Estimates, from a fitted model

Columns: ML-estimated band gap [electron-volts]; ML-estimated volume per atom [Å³]; ML-estimated static relative permittivity
SrKF3 is 10.26 18.83 6.9
rhombohedral Sr0.0782Mg0.8988Al0.043Pd0.98O3 (R-3, rhombohedral) is 1.68 10.43 12
Ce0.7Eu0.3O1.925 is 2.93 13.47 24
S12 Si5 Tl4 is 2.96 25.5 12
Ag2 In2 S1 Se3 is 1.46 26.3 10
Cd3WTe2O10 is 3.78 14.54 17
Ag4 Hg1 O7 Si2 is 2.30 13.59 10
Zn0.3Ga0.49P0.7S0.51 is 1.75 19.77 12